Machine-learning estimates, not calculations

[ML-estimated HSE06] zinc-blende GaP, As_P-C_P pair: charge-conserving binding energy for As_P(0) + C_P(-1) → As_P–C_P(-1) = 0.07 eV
[ML-r2SCAN] monoclinic ZrO2, Pt on interstitial sites in the +4 charge state: diffusion barrier = 3.48 eV
[surrogate HSE06] wurtzite ZnO, nearest-neighbour pair of Nb substituting for Zn and the Fe_Zn substitutional defect: pair binding energy at total charge +3 = -0.15 eV
[ML-estimated HSE06] cubic CeO2, Si substituting for Ce paired with one Cl atom in an interstitial position at nearest-neighbour distance: binding energy of the pair in charge state +2 = 1.02 eV
[ML-HSE06] α-Ge, carbon substituting for germanium next to a tellurium atom occupying a germanium site: binding energy for C_Ge(0) + Te_Ge(+2) → C_Ge–Te_Ge(+2) = -0.21 eV
[ML-HSE06] alpha-Al2O3 [R-3c], nearest-neighbor pair of Fe substituting for Al and Be substituting for Al (remark: shallow levels aren't counted): 0/-1 charge-state transition energy above the VBM = 1.71 eV
[ML-HSE06] cuprite Cu2O, first-neighbour pair formed by the Ag-on-Cu substitution and substitutional Y on the Cu site: binding energy, neutral complex from neutral partners = 0.22 eV
[surrogate r2SCAN] Si, interstitially diffusing Pd with charge +1, diamond-cubic: rate-limiting migration barrier = 0.26 eV
[estimated HSE06] monoclinic Ga2O3, sulfur in place of one oxygen atom beside substitutional phosphorus on the oxygen sublattice: binding energy (positive if they attract) (P_O(+3) + S_O(+2) → P_O–S_O(+5)) = -0.13 eV
[estimated HSE06] ZnTe [F-43m], +2 state of Pd(i), zinc-blende: kinetic barrier to long-range diffusion = 0.68 eV
[ML-r2SCAN] 3C-SiC, Mg_int [+2]: long-range migration barrier = 2.54 eV
[ML-HSE06] wurtzite GaN [P63mc], nearest-neighbour configuration of one Fe atom in place of a host Ga atom and La substituting for Ga: defect-pair binding energy for Fe_Ga(-1) + La_Ga(0) → Fe_Ga–La_Ga(-1) = 0.18 eV
[ML-HSE06] zinc-blende GaSb, Si on Ga's site next to interstitial Na (remark: shallow levels aren't counted): +2/0 thermodynamic level (from VBM) = 0.61 eV
[ML-predicted HSE06] wurtzite AlN, K at a site normally held by Al and Li at a site normally held by Al side by side: binding energy (positive if they attract) (K_Al(-1) + Li_Al(-2) → K_Al–Li_Al(-3)) = -0.03 eV
[ML-predicted HSE06] tetragonal SrTiO3 [I4/mcm], substitutional Fe on the Ti site and the H_i defect on neighbouring sites: stabilization energy of the pair in Fe_Ti(0) + H_i(+1) → Fe_Ti–H_i(+1) = 0.14 eV
[surrogate r2SCAN] ZrN [Fm-3m], Na hopping via vacancies, rock-salt, on Zr's site, paired with a vacancy of Zr: migration barrier = 3.78 eV
[ML-predicted HSE06] zinc-blende ZnSe, B_Zn-Li_Zn pair: complex binding energy, B_Zn(+1) + Li_Zn(-1) → B_Zn–Li_Zn(0) = 0.52 eV
[ML-HSE06] rutile TiO2, complex of a B atom occupying a Ti site and a Mn_Ti substitution: charge-neutral pair binding energy = 0.62 eV
[ML-r2SCAN] zinc-blende BAs, Y(B) diffusing via V(B), q = +3: activation energy for migration = 3.66 eV
[ML-predicted HSE06] α-quartz GeO2 [P3121], Ca on Ge's site next to P on Ge's site (remark: shallow levels aren't counted): depth of the +1/0 level below the CBM = 3.81 eV
[surrogate HSE06] α-quartz SiO2, Al on Si's site next to Cd on Si's site: fixed-charge binding energy (q = -3) = -2.02 eV
[surrogate r2SCAN] polar orthorhombic HfO2, interstitial Cr, q = +1: activation energy for migration = 2.34 eV
[ML-predicted HSE06] zinc-blende GaAs, Si atom occupying a Ga site next to interstitial Mn (remark: shallow levels aren't counted): energy of the +2/+1 transition above the valence band top = 0.52 eV
[surrogate HSE06] β-Si3N4, N at an interstitial site paired with one La atom in place of a host Si atom at nearest-neighbour distance: binding energy (positive if they attract) (Fermi level at mid-gap) = 0.24 eV